Surrogate-model predictions for known or invented materials (not calculations).

At the ML-r2SCAN with HSE06 band edges level, an O monovacancy in ringwoodite (magnesium orthosilicate) (under the most favorable growth conditions for the defect) (remark: further charges may be stable) shows a formation energy with Fermi level at valence band top (charge 0) of 3.78 eV.

At the ML-r2SCAN with HSE06 band edges level, an Al atom occupying a Si lattice site in chromium disilicide (space group P6_222) (under the most favorable growth conditions for the defect) (remark: further charges may be stable) shows a formation energy with Fermi level at valence band top (charge 0) of 0.51 eV.

According to ML-r2SCAN+rVV10 with HSE06 band edges, P on the Rb site in RbLuP2S6 (space group Ama2) (under the most favorable growth conditions for the defect) (remark: further charges may be stable) has a formation energy with Fermi level at valence band top (charge 0) of 1.91 eV.

At the ML-r2SCAN with HSE06 band edges level, interstitial As in BaMg2As2 (space group Pnma) (in the growth that favours it most) (remark: further charges may be stable) shows a formation energy with Fermi level at valence band top (charge 0) of 2.10 eV.